Estimated by a model fitted to DFT

| compound | method | remark | work of separation [J/m²] |
|---|---|---|---|
| TiAl<sub>3</sub>(101)/NbRuSb(110) | ML-r2SCAN+rVV10 | this method failed a lab check: work of separation | 2.95 |
| Im-3m Na(110) on P4/nmm BiOI(001) | ML-r2SCAN+rVV10 | this method failed a lab check: work of separation | 0.51 |
| P-6m2 MoP(10-11) on I4/m Ti5Te4(110) | ML-r2SCAN+rVV10 | - | 1.75 |
| Nb<sub>3</sub>Pt(110)/Os(0001) | ML-r2SCAN+rVV10 | - | 5.49 |